Machine-learning estimates, not calculations

Pnma SrNbO3(010) on R-3m LiPb(10-11) / ML-estimated r²SCAN+rVV10 / ideal work of separation 1.34 J m⁻²